Rough figures, taken from calculations and perturbed at random.

With exchange and correlation described by approximate r2SCAN, the E_seg at the most stable site for Li in Ta at 650 K is about -1.1 eV.
This section concerns the Mo(Nb) alloy at 500 K, whose E_seg at the most stable site in approximate r2SCAN is about -0.3 eV.
The short answer is that the approximate r2SCAN E_seg at the most stable site for Sb in hcp Co at 600 K is -0.4 eV.
Based on approximate r2SCAN, the E_seg at the most stable site for the Cu(Ni) alloy at 400 K is estimated at -0.2 eV.
The approximate r2SCAN E_seg at the most stable site for Y in Mo at 550 K is -1.9 eV.
For the Ir(Rh) alloy at 800 K, the E_seg at the most stable site at the approximate r2SCAN level of theory is -0.3 eV.
Approximate r2SCAN predicts the E_seg at the most stable site for the Ni(Rh) alloy at 850 K to be -0.28 eV.
Within the approximate r2SCAN approximation, the E_seg at the most stable site for the Ru(Si) alloy at 400 K takes the value -0.86 eV.
If approximate r2SCAN is used for the Ag(Os) alloy at 450 K, the resulting E_seg at the most stable site is about 0.1 eV.
Evaluating the E_seg at the most stable site for the Ti(Na) alloy at 800 K with approximate r2SCAN gives about -0.23 eV.
At the approximate r2SCAN level, the E_seg at the most stable site for the Ti(Zn) alloy at 750 K is about -0.1 eV.
Next is the Al(Ca) alloy at 550 K, where approximate r2SCAN puts the E_seg at the most stable site at about -1.53 eV.
In approximate r2SCAN, the E_seg at the most stable site associated with the Ru(P) alloy at 600 K is about -1.90 eV.
Result for the Mo(N) alloy at 750 K, approximate r2SCAN level, E_seg at the most stable site: -2.5 eV.
If approximate r2SCAN is used for the Ru(Rh) alloy at 900 K, the resulting E_seg at the most stable site is -0.23 eV.
